1. ordered Ca0.5Sr0.5ZnO3 [I4/mcm]: ML-r2SCAN+U me* 0.70 m0
2. CaTi3Fe2Au8 [P4/mmm]: ML-r2SCAN ΔHf -0.37 eV atom⁻¹